Hf3Sn2B4 in P-3m1 / ML-DFT (r2SCAN) / shear modulus 79 GPa
monoclinic ZnIn₂As₂O₈H₂ in C2/m / ML-r²SCAN+U / shear modulus 28 GPa
monoclinic GaAsON₂ in P2₁ / ML-DFT (r2SCAN) / shear modulus 56 GPa
orthorhombic Ni₂MgY in Amm2 / ML-DFT (r2SCAN) / shear modulus 32 GPa
triclinic Zr₂₄Hf₃C₂N₂₂ in P1 / ML-DFT (PBEsol) / shear modulus 155 GPa
rhombohedral LaLiSiSe₄ in R32 / ML-DFT (r2SCAN) / shear modulus 16 GPa
BaClAs in Pnma / ML-r²SCAN+rVV10 / shear modulus 20 GPa
monoclinic HfSc₉Zn₈SiRu₅ in Cm / ML-DFT (r2SCAN) / shear modulus 46 GPa
V3Fe3Sn4 in P3121 / ML-DFT (r2SCAN) / shear modulus 51 GPa
MgTaV2O6 in P1 / ML-r²SCAN+U / shear modulus 83 GPa
monoclinic Ta₂ThZnO₈ in C2 / ML-DFT (r2SCAN) / shear modulus 63 GPa
triclinic HfTmRbO₄ in P1̄ / ML-r²SCAN+rVV10 / shear modulus 43 GPa
MoCu2B4 in P4/m / ML-DFT (r2SCAN) / shear modulus 127 GPa
PrSiGaO5 in P31 / ML-r²SCAN+rVV10 / shear modulus 60 GPa
monoclinic In₅AgS₈ in C2 / ML-DFT (r2SCAN) / shear modulus 16 GPa
triclinic Cd₃Mg₈BaS₁₂ in P1 / ML-r²SCAN+rVV10 / shear modulus 17 GPa